According to ML-r2SCAN meta-GGA, BaGe₂B₂O₈ [Pnma, No. 62] has a vibrational free energy (1000 K) of -149 meV/atom. According to ML-r2SCAN meta-GGA, Sr₂Ga₂GeO₇ [P2₁, No. 4] has a vibrational free energy (1000 K) of -241 meV/atom. According to ML-r2SCAN+U, CoIn₂GeO₆ [R3, No. 146] has a vibrational free energy (1000 K) of -210 meV/atom. At the ML-r2SCAN meta-GGA level, BiAlO₃ [Pna2₁, No. 33] shows a vibrational free energy (1000 K) of -224 meV/atom. At the ML-r2SCAN meta-GGA level, BiZnInTe₄ [Imma, No. 74] shows a vibrational free energy (1000 K) of -547 meV/atom. At the ML-r2SCAN meta-GGA level, Bi₆TeO₁₂ [R3̄, No. 148] shows a vibrational free energy (1000 K) of -304 meV/atom. According to ML-r2SCAN+rVV10, Sc₇Sn₂Br₃O₁₃ [C2/m, No. 12] has a vibrational free energy (1000 K) of -232 meV/atom. According to ML-r2SCAN meta-GGA, HfMoGe [I4/mmm, No. 139] has a vibrational free energy (1000 K) of -378 meV/atom. At the ML-r2SCAN+rVV10 level, CdBe₄Te₄S [Imm2, No. 44] shows a vibrational free energy (1000 K) of -323 meV/atom. At the ML-r2SCAN meta-GGA level, Zr2N2S [P63/mmc] shows a vibrational free energy (1000 K) of -213 meV/atom. According to ML-r2SCAN meta-GGA, Ba₅Ta₄O₁₅ [P3̄c1, No. 165] has a vibrational free energy (1000 K) of -271 meV/atom. According to ML-r2SCAN meta-GGA, LaSbO₄ [C2/c, No. 15] has a vibrational free energy (1000 K) of -231 meV/atom. At the ML-r2SCAN+rVV10 level, In2IrCl9 [C2/m] shows a vibrational free energy (1000 K) of -394 meV/atom. At the ML-r2SCAN+rVV10 level, BaYAgSe3 [P21/m] shows a vibrational free energy (1000 K) of -482 meV/atom. At the ML-r2SCAN+rVV10 level, Ag₂HfAlSe₄ [I4̄, No. 82] shows a vibrational free energy (1000 K) of -487 meV/atom. According to ML-r2SCAN meta-GGA, BiIn₂OsO₈ [Cmmm, No. 65] has a vibrational free energy (1000 K) of -235 meV/atom.